| Formula | Space group | Case | Theory | Remark | Result |
|---|---|---|---|---|---|
| Y6C2O | C2/m | O migration by the interstitial mechanism, path: the easiest | ML-r²SCAN+rVV10 on a learned potential's paths | - | migration barrier 1.6 eV |
| Zn₃WO₆ | C2 | vacancy on the oxygen sublattice | ML-HSE | further charges may be stable | transition level above valence band (+1/0) 3.3 eV |